Machine-learning estimates, not calculations

hexagonal AuSn(0001)/monoclinic TaSb<sub>2</sub>(20-1) stack
functional: ML-predicted r2SCAN+rVV10
work of separation: 1.5 J/m²